Approximate values from a learned model for real and hypothetical materials

With ML-DFT (r2SCAN), we obtain for Th5As4Te (space group C2/m, no. 12) a modulus of elasticity in shear of 45 GPa.